amorphous Se-Ge-Si (9 at.% Ge and 7 at.% Si, balance Se)
functional: ML-r2SCAN+D3
remark: a learned potential made the glass
estimated gap without tail states: 1.77 eV

amorphous Se-Te-Si (28 at.% Te and 9 at.% Si, balance Se)
functional: ML-HSE06
remark: a learned potential made the glass
estimated gap without tail states: 1.76 eV

amorphous tantalum silicon titanium oxide (Ta0.46Si0.4Ti0.14O2.23)
functional: ML-r2SCAN
remark: a learned potential made the glass
estimated gap with tail states: 3.51 eV

amorphous Se-Ga-S-As (19 at.% Ga, 15 at.% S and 5 at.% As, balance Se)
functional: ML-r2SCAN+D3
remark: a learned potential made the glass
estimated gap without tail states: 1.35 eV

amorphous SiYScON (30.6 at.% Si, 5.2 at.% Y, 1.5 at.% Sc, 45.1 at.% O and 17.5 at.% N)
functional: ML-r2SCAN
remark: a learned potential made the glass
estimated gap with tail states: 3.55 eV

amorphous magnesium silicon yttrium titanium oxide (Mg0.5Si0.28Y0.15Ti0.07O1.425)
functional: ML-HSE06
remark: a learned potential made the glass
estimated gap with tail states: 4.84 eV

amorphous SiScLaON (25.1 at.% Si, 8.6 at.% Sc, 5.5 at.% La, 39.5 at.% O and 21.3 at.% N)
functional: ML-HSE06
remark: a learned potential made the glass
estimated gap with tail states: 4.30 eV

amorphous As16Ga16Ge7Te61
functional: ML-HSE06
remark: a learned potential made the glass
estimated gap without tail states: 1.38 eV

amorphous TaSiMgON (18.8 at.% Ta, 12.3 at.% Si, 5.1 at.% Mg, 38.3 at.% O and 25.5 at.% N)
functional: ML-HSE06
remark: a learned potential made the glass
estimated gap with tail states: 3.27 eV

amorphous Ge13Ga12Se67Te8
functional: ML-r2SCAN+D3
remark: a learned potential made the glass
estimated gap without tail states: 1.43 eV

amorphous SiTaScON (23.7 at.% Si, 7.1 at.% Ta, 3 at.% Sc, 58.9 at.% O and 7.3 at.% N)
functional: ML-r2SCAN
remark: a learned potential made the glass
estimated gap with tail states: 3.15 eV

amorphous LaSiTaON (24.3 at.% La, 12.1 at.% Si, 1.5 at.% Ta, 57.1 at.% O and 5 at.% N)
functional: ML-r2SCAN
remark: a learned potential made the glass
estimated gap with tail states: 3.73 eV